# Predictions of a model fitted to DFT for materials that may not exist (not first-principles results)

ML-PBEsol+SOC run on Nb2Se (P63/mmc) finished: intrinsic resistivity at 300 K = 62 μΩ-cm
ML-DFT-r2SCAN run on Gd2Sc6Mn2GeC3 (Immm) finished: intrinsic resistivity at 300 K = 114 μΩ-cm
ML-DFT-PBEsol run on Al1 Gd3 O1 (Pm, No. 6) finished: intrinsic resistivity at 300 K = 103 μΩ-cm
ML-DFT-PBEsol run on Al8 Au4 Y1 (I4/mmm, No. 139) finished: intrinsic resistivity at 300 K = 17.3 μΩ-cm
ML-DFT-r2SCAN run on Au7 In4 Ir1 Zr4 (P3c1, No. 158) finished: intrinsic resistivity at 300 K = 68 μΩ-cm
ML-DFT-r2SCAN run on C1 Fe10 Pt6 (I4₁/amd, No. 141) finished: intrinsic resistivity at 300 K = 28.2 μΩ-cm
ML-DFT-PBEsol run on Sr2CuAl2 (Immm) finished: intrinsic resistivity at 300 K = 33.4 μΩ-cm
ML-DFT-PBEsol run on Hf2 Ir3 Mg2 (R3̄m, No. 166) finished: intrinsic resistivity at 300 K = 17.0 μΩ-cm